Machine-learning estimates, not calculations

When interstitial Re atoms with charge +1 in β-Ga2O3 is calculated with ML-r2SCAN, the activation energy for migration is 1.41 eV.